# Learned estimates of DFT results for known or invented materials (not calculations)

At the ML-DFT-r2SCAN level, Zr2AuGa8 (space group P4/mmm) shows a predicted electronic band gap of 0.00 eV.
At the ML-DFT-r2SCAN level, Li6Hf3Zn3Hg5S17 (space group C2/m) shows an effective mass of a hole (m*h) of 1.05 m0.
At the ML-DFT-r2SCAN level, Hf3Sn2C2 (space group P-3m1) shows a ΔEf of -0.73 eV atom⁻¹.
According to ML-r2SCAN+rVV10, Ga(010) on Sc-ended ScB2(11−21) (aluminium diboride structure) (remark: this method failed a lab check) has a separation work of 2.09 J m⁻².